Estimates, from a fitted model

Columns: ML-estimated ΔH_f [eV/atom]; ML-estimated bulk modulus B [gigapascals]; ML-estimated melting point [K]; ML-estimated thermal conductivity [W/m·K]; ML-estimated Young's modulus [GPa]
AgCu3O6Sb | -0.97 110 1300 2.2 110
O11P2W3 | -2.22 106 1500 9 150
C6Sn2 | 0.73 162 1400 80 280
CLi2MnO19Ta6 | -2.80 155 1700 2.4 170
BiMo | 0.19 90 1400 14 120
BF6Li3 | -3.22 36.8 680 2.1 49
MnP6 [Pnma] | -0.24 95 1100 9 190
Ba2CrNiO6 | -2.35 109 1600 2.1 130
As3Li | -0.27 30.0 770 3.8 42
CrRu | 0.03 233 2000 26 270
O7P2Te | -1.96 39.6 920 2.4 68
Cl4Co3O26Te3 | -0.62 31.8 670 2.2 48
Ni2Mn3Se8 | -0.52 53 1100 2.3 74
BCl2Co2H4NO3 | -1.21 40.2 810 2.2 54
PPd | -0.49 136 1200 18 130
Y3Co5O12 | -2.36 190 2000 7.7 230